According to ML-r2SCAN+rVV10, 73.3La2O3–17.1Al2O3–9.5SiO2 glass (mol%) (remark: a learned potential made the glass) has an E of 83 GPa.

According to ML-r2SCAN+rVV10, 25.5In2O3–37.2GeO2–24.8SiO2–12.4Ta2O5 glass (mol%) (remark: a learned potential made the glass) has an E of 84 GPa.

At the ML-r2SCAN+rVV10 level, 75ZnO–14SiO2–11WO3 glass (mol%) (remark: a learned potential made the glass) shows an E of 79 GPa.

According to ML-r2SCAN+rVV10, As51Bi21Te28 glass (remark: a learned potential made the glass) has an E of 25.7 GPa.

According to ML-r2SCAN+rVV10, 42In2O3–33B2O3–25Al2O3 glass (mol%) (remark: a learned potential made the glass) has an E of 97 GPa.

According to ML-r2SCAN+rVV10, amorphous Si82Hf12Ni6 oxide (remark: a learned potential made the glass) has an E of 69 GPa.

According to ML-r2SCAN+rVV10, Si0.62Y0.23Al0.15O1.431N0.253 glass (remark: a learned potential made the glass) has an E of 104 GPa.

At the ML-r2SCAN+rVV10 level, C38N62 glass (1.595 g/cc) (remark: a learned potential made the glass) shows an E of 39.8 GPa.

At the ML-r2SCAN level, non-crystalline Fe47B28Ni25 (remark: a learned potential made the glass; the modulus is about 15% above a fully relaxed glass's) shows an E of 178 GPa.

At the ML-r2SCAN level, non-crystalline W81Zr19 (remark: a learned potential made the glass; the modulus is about 15% above a fully relaxed glass's) shows an E of 171 GPa.

At the ML-r2SCAN+rVV10 level, Si0.91Zr0.09O0.494N1.004 glass (remark: a learned potential made the glass) shows an E of 189 GPa.

According to ML-r2SCAN+rVV10, amorphous Ta71La29 oxide (remark: a learned potential made the glass) has an E of 85 GPa.